Surrogate-model predictions

## RuO2(101)/Ti5Se4(110) interface
estimated r²SCAN+rVV10 results
work of separation: 2.41 J m⁻²

## P-3m1 La2O2Se(01-11) on Fm-3m Na2S(111)
estimated r²SCAN+rVV10 results
work of separation: 0.36 J m⁻²

## Pa(110)/SrCaGe(001) interface
estimated r²SCAN+rVV10 results
remark: this method failed a lab check: work of separation
work of separation: 1.72 J m⁻²

## WP2(010)/Sr2Si(001) interface
estimated r²SCAN+rVV10 results
remark: this method failed a lab check: work of separation
work of separation: 1.71 J m⁻²